At the ML-HSE06 hybrid DFT level, GdFrO<sub>2</sub> (P6<sub>3</sub>/mmc) shows a high-frequency dielectric constant ε<sub>∞</sub> of 3.92.